A fitted model's guesses for possibly hypothetical materials.

With ML-r2SCAN + spin-orbit coupling, we obtain for NaBiSeS [R3m] a conduction-band spin-splitting coefficient α of 0.1832 eV Å.

Calculations on NbLuO4 [I41/amd, No. 141] with ML-r2SCAN + spin-orbit coupling yield a conduction-band spin-splitting coefficient α of 0.0000 eV Å.

With ML-r2SCAN + spin-orbit coupling, we obtain for C10H17Cl5ORuTe2 [P-1, No. 2] a conduction-band spin-splitting coefficient α of 0.0000 eV Å.

With ML-r2SCAN + spin-orbit coupling, we obtain for Rb2BaO2 [P-3m1, No. 164] a conduction-band spin-splitting coefficient α of 0.0000 eV Å.

Calculations on Ba5Hf2W2O15 [P-3m1, No. 164] with ML-r2SCAN + spin-orbit coupling yield a conduction-band spin-splitting coefficient α of 0.0000 eV Å.

Calculations on CaAlGeN3 [Cc] with ML-r2SCAN + spin-orbit coupling yield a conduction-band spin-splitting coefficient α of 0.0523 eV Å.

Calculations on NaLiCeCl6 [R-3] with ML-r2SCAN + spin-orbit coupling yield a conduction-band spin-splitting coefficient α of 0.0000 eV Å.

Calculations on Fr2Cs2RbNaF6 [P-4b2] with ML-r2SCAN + spin-orbit coupling yield a conduction-band spin-splitting coefficient α of 0.0436 eV Å.

Calculations on Fr2RbScF6 [Fm-3m, No. 225] with ML-r2SCAN + spin-orbit coupling yield a conduction-band spin-splitting coefficient α of 0.0000 eV Å.

With ML-r2SCAN + spin-orbit coupling, we obtain for SrAs2Se4 [Iba2, No. 45] a conduction-band spin-splitting coefficient α of 0.2083 eV Å.

Calculations on CsK4Rb3B8H32 [R-3m] with ML-r2SCAN + spin-orbit coupling yield a conduction-band spin-splitting coefficient α of 0.0000 eV Å.

With ML-r2SCAN + spin-orbit coupling, we obtain for Y(TeO3)F [P-1, No. 2] a conduction-band spin-splitting coefficient α of 0.0000 eV Å.

Calculations on C16H24Cl2Br2O4 [P-1, No. 2] with ML-r2SCAN + spin-orbit coupling yield a conduction-band spin-splitting coefficient α of 0.0000 eV Å.

Calculations on In3Ag6P3S10 [P212121, No. 19] with ML-r2SCAN + spin-orbit coupling yield a conduction-band spin-splitting coefficient α of 0.0901 eV Å.

Calculations on ordered Ge0.5Sn1.5P2O7 [P21/c, No. 14] with ML-r2SCAN + spin-orbit coupling yield a conduction-band spin-splitting coefficient α of 0.0000 eV Å.

Calculations on C15H15NSe2 [P-1] with ML-r2SCAN + spin-orbit coupling yield a conduction-band spin-splitting coefficient α of 0.0000 eV Å.

Calculations on Rb2TlBr3 [P-1, No. 2] with ML-r2SCAN + spin-orbit coupling yield a conduction-band spin-splitting coefficient α of 0.0000 eV Å.

With ML-r2SCAN + spin-orbit coupling, we obtain for FeBi2Te6IrO4 [C2/m, No. 12] a conduction-band spin-splitting coefficient α of 0.0000 eV Å.

Calculations on TiSeO3F2 [P21/c, No. 14] with ML-r2SCAN + spin-orbit coupling yield a conduction-band spin-splitting coefficient α of 0.0000 eV Å.

With ML-r2SCAN + spin-orbit coupling, we obtain for NaAlBr2Cl2 [P-4b2, No. 117] a conduction-band spin-splitting coefficient α of 0.0680 eV Å.

Calculations on MgSeO3 [Pnma] with ML-r2SCAN + spin-orbit coupling yield a conduction-band spin-splitting coefficient α of 0.0000 eV Å.

With ML-r2SCAN + spin-orbit coupling, we obtain for Li5AlSe4 [P-42m, No. 111] a conduction-band spin-splitting coefficient α of 0.0589 eV Å.

Calculations on W2N2Cl3F3 [Fdd2] with ML-r2SCAN + spin-orbit coupling yield a conduction-band spin-splitting coefficient α of 0.1812 eV Å.

Calculations on LaAlF6 [R-3, No. 148] with ML-r2SCAN + spin-orbit coupling yield a conduction-band spin-splitting coefficient α of 0.0000 eV Å.

With ML-r2SCAN + spin-orbit coupling, we obtain for K3InS3 [C2/c] a conduction-band spin-splitting coefficient α of 0.0000 eV Å.

With ML-r2SCAN + spin-orbit coupling, we obtain for F10H10I2Cu2N2 [P-1, No. 2] a conduction-band spin-splitting coefficient α of 0.0000 eV Å.

With ML-r2SCAN + spin-orbit coupling, we obtain for C18H15FeMoO3 [P-1, No. 2] a conduction-band spin-splitting coefficient α of 0.0000 eV Å.

Calculations on Na2Sr2CeS5 [C2/m, No. 12] with ML-r2SCAN + spin-orbit coupling yield a conduction-band spin-splitting coefficient α of 0.0000 eV Å.

With ML-r2SCAN + spin-orbit coupling, we obtain for Li2MgTiP2O9 [C2] a conduction-band spin-splitting coefficient α of 0.0468 eV Å.

With ML-r2SCAN + spin-orbit coupling, we obtain for Ba2Zn2BrF7 [P21/m, No. 11] a conduction-band spin-splitting coefficient α of 0.0000 eV Å.

With ML-r2SCAN + spin-orbit coupling, we obtain for Rb2CeF6 [P-3m1, No. 164] a conduction-band spin-splitting coefficient α of 0.0000 eV Å.

With ML-r2SCAN + spin-orbit coupling, we obtain for ZnNi2O2 [I41/amd, No. 141] a conduction-band spin-splitting coefficient α of 0.0000 eV Å.